Estimates, from a fitted model

Columns: ML-estimated band gap [electronvolts]; ML-estimated compression modulus [gigapascals]; ML-estimated average atomic volume [Å³/atom]
TaAgSe3 = 0.44 80 21.1
Na0.9Li2.1BiO4 = 2.77 72 11.18
Na2HgSe2(Li2O)2 = 2.44 44 15.72
PtSeICl = 1.08 32 25.6
NbAg3S4 = 2.44 26 25.1
CsRb(AsSe4)2 = 1.89 14 31.4
As8Sn7S19 = 1.69 24 23.5
NaBr0.99Cl0.01 (Fm-3m) = 7.01 21 26.7
Bi3YSO9 = 3.23 74 14.53
Lu0.67Tb0.33VO4 = 3.59 140 13.17
Cs2Ni0.06SnP2Se5.94 = 1.82 15 32.4
LiTaN2 = 1.94 150 10.31
Nd0.79La1.21Zr2O7 (Fd-3m) = 4.86 160 14.13
Sc0.5Sb0.5TlS2 = 1.40 38 24.5
AlAs0.4P0.6 = 2.16 80 21.3
CuCSNI0.03Br0.01 = 3.84 38 17.27
CsTb2CuSe4 (Cmcm) = 1.57 47 27.2
Sb0.9Eu0.1AsSe3 = 1.21 29 26.3
Ba2MnTeS6 = 1.75 37 26.1
Zn0.7Ba0.3MnPF (P4/nmm) = 1.28 67 16.66
S4Tl2Zn3 = 2.50 40 22.5
CsBrCl2 = 3.03 9 34.7
RbZn4(BiS3)3 = 1.67 38 23.9
K0.25Rb0.75LiTe = 2.88 19 31.7